Machine-learning estimates for real and hypothetical materials.

ML-r2SCAN+rVV10 with HSE06 band edges gives hexagonal Mg3BN3(10-12) on a cubic La2O3(110) substrate a VBO (film relative to the substrate) of 1.48 eV.

ML-r2SCAN+rVV10 with HSE06 band edges gives tetragonal CuGaS2(103) on a monoclinic InGa3N4(010) [wurtzite (11-20)] substrate a VBO (film relative to the substrate) of 0.67 eV.

ML-r2SCAN+rVV10 with HSE06 band edges predicts that Fm-3m SrSe(100) on Fmmm Cs2P3(100) has a VBO (film relative to the substrate) of -1.36 eV.

ML-r2SCAN+rVV10 with HSE06 band edges gives Pmn21 Cu3AsS4(110) on P42/mnm SnO2(101) a VBO (film relative to the substrate) of 2.41 eV.